# Surrogate-model predictions for materials that may not exist

At the ML model of a dielectric-dependent hybrid with spin–orbit coupling level, the junction between BaTi₀.₅Zr₀.₅O₃ and Ag₀.₅K₀.₅TaO₃, strained to Ba₀.₅Ca₀.₅HfO₃ (001) (remark: this method failed a lab check) shows a hole barrier from the first layer into the second of -0.21 eV. According to ML-DFT (r2SCAN), Pd with Na in solid solution (550 K) has a free energy of segregation to grain boundaries of -0.25 eV. According to ML-DFT (r2SCAN), hexagonal Al₃FeCuSb₆ (P6̄2m, no. 189) has an energy of formation of 0.06 eV per atom. At the ML-r2SCAN+rVV10 level, the ZrN (100)–ML h-BN interface shows a unrelaxed work of separation of 0.47 J/m². According to ML-hybrid DFT (HSE06), K-site Tm in K1 Na1 S1 (Pnma) (remark: further charges may be stable; 4f levels left out) has a transition level above valence band (+1/0) of 3.52 eV. According to ML-r2SCAN+rVV10, Zn(0001) on LiYF4(101) (scheelite structure) (remark: this method failed a lab check) has a work of separation of 0.31 J/m². According to ML-DFT (r2SCAN), MoNi14Ga (P1) has a plasma frequency of 2.54 eV. According to ML-r2SCAN+rVV10, V(110) on LaAlO3(11−20) (rhombohedral perovskite structure) (remark: this method failed a lab check) has a work of separation of 2.41 J/m².